Within ML-HSE06, Ca6As3N [R-3] is found to have a predicted bandgap energy of 1.7 eV. Within ML-HSE06, Ir2Pt2H5 [Imma, #74] is found to have a predicted bandgap energy of 0.0 eV. Within ML-HSE06, TlPaTiO5 [C2/c, #15] is found to have a predicted bandgap energy of 4.4 eV. Within ML-HSE06, Ba12BiV7O32 [Cm, #8] is found to have a predicted bandgap energy of 4.1 eV. MnPbN2 [Pna21, #33] was studied in ML-HSE06, where its predicted bandgap energy equals 0.7 eV. Within ML-HSE06, Cr3Se3S [Cm, #8] is found to have a predicted bandgap energy of 0.0 eV. Within ML-HSE06, CaGaNbO5 [C2/c, #15] is found to have a predicted bandgap energy of 4.7 eV. Within ML-HSE06, Rb3BaScZrSb4 [P1, #1] is found to have a predicted bandgap energy of 1.5 eV.